Task: estimate the ML-r2SCAN+rVV10 result for non-crystalline 38.7Al2O3-53.5HfO2-5.6SiO2-2.1La2O3 (mol%) (remark: a learned potential made the glass).
Answer: formation energy -3.4 eV/atom

Task: estimate the ML-DFT-r2SCAN result for non-crystalline Ta0.88Mg0.12O1.775N0.364 (remark: a learned potential made the glass).
Answer: static dielectric constant 21

Q: What does ML-r2SCAN+rVV10 give for non-crystalline 71Na2O-22Nb2O5-7La2O3 (mol%) (remark: a learned potential made the glass)?
A: The density is 3.7 g/cm³.

Q: What does ML-r2SCAN+D3 give for amorphous Sb17Ge25Se38Te20 (remark: a learned potential made the glass)?
A: The formation energy is -0.1 eV/atom.

Q: What does ML-DD-RSH-CAM give for a Mg dopant on an Al site (Mg_Al) in Ca3Al3NbSi2O14 (space group P321, #150) (remark: further charges may be stable)?
A: The transition level above valence band (0/-1) is 2.5 eV.

Q: What does an ML model of the study of adsorption in HSE06+D4 (starting from r2SCAN+rVV10's structures) give for a (110)-oriented surface of Gd2B (space group I4/mcm, #140)?
A: The adsorption energy of CO by HSE06+D4 is -2.8 eV.

Q: What does ML-r2SCAN+rVV10 give for a (213)-oriented surface of Ag2CuSnS4 (space group I-42m, #121)?
A: The surface energy is 0.6 J/m².

Q: What does ML-DFT-r2SCAN give for amorphous Fe57Cu31Ta12 (remark: a learned potential made the glass; the modulus is about 15% above a fully relaxed glass's)?
A: The Young's modulus is 131 GPa.

Task: estimate the ML-DFT-HSE06 result for LiGa2SbTe2 (space group I-4m2, #119).
Answer: predicted band gap 1.3 eV

Task: estimate the ML-r2SCAN+rVV10 result for a film of tetragonal CuGaSe2 (101) on orthorhombic InGaN2 (010) [wurtzite (10-10)] (remark: this method failed a lab check).
Answer: work of separation 1.2 J/m²

Task: estimate the ML-r2SCAN+U, with HSE06's ε∞ result for Ir11VO18 (space group P3, #143).
Answer: static permittivity 13

Q: What does ML-HSE06 on a learned potential's paths give for Ag hopping between interstitial positions in AgSrPoI (space group Pmma, #51) (ion charge: 1, path: the easiest)?
A: The migration barrier is 0.1 eV.

Task: estimate the ML model of a dielectric-dependent hybrid + SOC result for the interface of β-AlIn0.25Ga0.75O3 with β-Al0.5In0.5GaO3 grown on β-Al0.25Ga1.75O3(001) (remark: this method failed a lab check).
Answer: electron barrier from the first layer into the second -0.6 eV

Task: estimate the ML-r2SCAN+rVV10 with HSE06 band edges result for C2/c BiVO4(11-1) on Pnma SrV2O6(001).
Answer: valence offset (film less substrate) 1.2 eV

Task: estimate the ML-DFT-r2SCAN result for a neutral Co monovacancy (V_Co) in ScCoGa2 (space group Cmcm, #63) (Co-rich growth conditions).
Answer: defect formation energy 0.7 eV

Task: estimate the ML-r2SCAN+rVV10 result for ordered BSe0.5S0.5 (space group Cmmm, #65).
Answer: predicted band gap 1.7 eV